Surrogate-model predictions for known or invented materials (not calculations).

ML-r2SCAN+rVV10 run on Ba2AgP [Fm-3m, No. 225], neutral Ag-site vacancy finished: M_tot(with vacancy) − M_tot(pristine) = 0.049 μB